Values estimated by a neural network for known or invented materials:

With ML-RPBE, we obtain for the monoclinic BaGaSn$_2$(101) surface (P2$_1$/m) a C adsorption energy (RPBE) of 3.7 eV.
Calculations on the rhombohedral Y$_5$Cu$_3$Sb$_{10}$Au$_2$(11$\bar{2}$0) surface (R3) with ML-RPBE yield a H adsorption energy (RPBE) of 0.0 eV.
Calculations on the orthorhombic Ce$_3$Mn$_4$O$_4$(001) surface (Immm) with an ML model of the study of adsorption in HSE06 (starting from r2SCAN+rVV10's structures) yield an E$_{ads}$ of CO (HSE06) of -1.6 eV.
With ML-RPBE, we obtain for the monoclinic Ta$_4$GeP$_3$(001) surface (Pm) a H adsorption energy (RPBE) of -0.6 eV.
With an ML model of the study of adsorption in HSE06 (starting from r2SCAN's structures), we obtain for the (210) surface of CaRh4Si2 (P42/mnm) a HSE06-calculated chlorine adsorption energy ΔE_Cl of -1.9 eV.
With an ML model of the study of adsorption in HSE06+D4 (starting from r2SCAN's structures), we obtain for the (121) surface of B4Nb (I4/m) a ΔE$_{ads}$ of H (HSE06-D4) of -0.8 eV.
With ML-RPBE, we obtain for a (0001)-oriented surface of hexagonal WN (tungsten mononitride) (P$\bar{6}$m2) an O adsorption energy (RPBE) of -1.4 eV.
Calculations on the cubic CoRhSb(110) surface (F$\bar{4}$3m) with an ML model of the study of adsorption in HSE06+D4 (starting from r2SCAN's structures) yield a ΔE$_{ads}$ of H (HSE06-D4) of -0.8 eV.
Calculations on the orthorhombic Pt$_2$NiSi(001) surface (Pnma) with an ML model of the study of adsorption in HSE06+D4 (starting from r2SCAN+rVV10's structures) yield an adsorption energy E$_{ads}$ of CO calculated using HSE06 with the D4 dispersion correction of -1.7 eV.
With ML-RPBE, we obtain for the hexagonal Ba$_5$Ru$_{19}$Si$_{12}$(0001) surface (P$\bar{6}$2m) a C adsorption energy (RPBE) of 2.1 eV.
Calculations on the tetragonal TaPd$_2$Pt(101) surface (I4/mmm) with ML-BEEF-vdW, on RPBE's structures yield a BEEF-vdW oxygen adsorption energy E$_{ads}$ of -1.3 eV.
Calculations on the orthorhombic MoRu$_6$Al$_5$(010) surface (Cmmm) with an ML model of the study of adsorption in HSE06 (starting from r2SCAN's structures) yield an E$_{ads}$ of CH$_3$ (HSE06) of 0.4 eV.
Calculations on the tetragonal NaC$_2$Si$_2$(105) surface (I4/mmm) with ML-RPBE yield a N adsorption energy (RPBE) of -0.2 eV.
With an ML model of the study of adsorption in HSE06 (starting from r2SCAN's structures), we obtain for the monoclinic Sc$_4$SbTeBr$_4$(111) surface (P2/m) a HSE06-calculated sulfur adsorption energy ΔE_S of -1.3 eV.
Calculations on the orthorhombic Zr$_5$Ti$_4$AlNi$_5$(151) surface (Cmmm) with ML-RPBE yield a H adsorption energy (RPBE) of -1.0 eV.
Calculations on the (30-1) surface of K2PbF4 (P21/c) with ML-RPBE yield a H adsorption energy (RPBE) of 1.3 eV.
Calculations on the orthorhombic Y$_4$AlC$_2$(130) surface (Cmcm) with an ML model of the study of adsorption in HSE06+D4 (starting from r2SCAN's structures) yield a ΔE$_{ads}$ of Cl (HSE06-D4) of -3.3 eV.
With ML-r²SCAN, we obtain for the (001) surface of Sr8Au2Zn (C2/m) an energy of sulfur adsorption with the regularized-restored SCAN (r²SCAN) functional of -3.2 eV.
Calculations on the (107) surface of ErTmAg2Sn2 (I4mm) with ML-r²SCAN yield an energy of hydrogen adsorption with the regularized-restored SCAN (r²SCAN) functional of -0.7 eV.
With ML-RPBE, we obtain for the trigonal Nb$_5$S$_8$(10$\bar{1}$2) surface (P312) a N adsorption energy (RPBE) of -0.1 eV.
Calculations on the orthorhombic Y$_2$Rh$_3$P$_3$(001) surface (Immm) with ML-r²SCAN yield a r2SCAN-calculated adsorption energy E$_{ads}$ for OH of -1.9 eV.
With ML-RPBE, we obtain for the (11-20) surface of Sb2ZnSn (P63/mmc) a C adsorption energy (RPBE) of 4.2 eV.
Calculations on the (10-10) surface of Mn2GeC (P63/mmc) with an ML model of the study of adsorption in HSE06+D4 (starting from r2SCAN+rVV10's structures) yield an adsorption energy E$_{ads}$ of CO calculated using HSE06 with the D4 dispersion correction of -1.3 eV.
With ML-RPBE, we obtain for the hexagonal Hf$_4$Al$_2$N$_3$(30$\bar{3}$1) surface (P6/mmm) a H adsorption energy (RPBE) of -0.7 eV.
Calculations on the monoclinic Zr$_2$GeAs$_2$(010) surface (C2/m) with ML-RPBE yield a H adsorption energy (RPBE) of -0.2 eV.
Calculations on a (10$\bar{1}$0)-oriented surface of hexagonal ZrSi$_2$ (zirconium disilicide) (P6$_2$22) with an ML model of the study of adsorption in HSE06+D4 (starting from r2SCAN's structures) yield an adsorption energy E$_{ads}$ of OH calculated using HSE06 with the D4 dispersion correction of -1.8 eV.
Calculations on the monoclinic Ti$_6$CN$_2$(20$\bar{1}$) surface (C2/m) with ML-BEEF-vdW, on RPBE's structures yield a BEEF-vdW hydrogen adsorption energy E$_{ads}$ of -1.2 eV.
Calculations on the tetragonal NiZnAl$_5$(111) surface (P4/mmm) with ML-RPBE yield a H adsorption energy (RPBE) of 0.0 eV.
Calculations on the tetragonal HfMn$_2$B$_2$(114) surface (I4/mmm) with ML-r²SCAN yield an energy of hydrogen adsorption with the regularized-restored SCAN (r²SCAN) functional of -1.0 eV.
Calculations on the tetragonal SrLi$_2$Sb$_2$(103) surface (I4/mmm) with ML-r²SCAN yield an energy of chlorine adsorption with the regularized-restored SCAN (r²SCAN) functional of -1.8 eV.
Calculations on the (111) surface of Y2IrPt3Ga4 (P-4m2) with ML-BEEF-vdW, on RPBE's structures yield an adsorption energy ΔE$_{ads}$ of OH calculated with the BEEF-vdW functional of -1.0 eV.
Calculations on a (101)-oriented surface of orthorhombic SiP (silicon monophosphide) (Pnma) with ML-RPBE yield an O adsorption energy (RPBE) of 0.0 eV.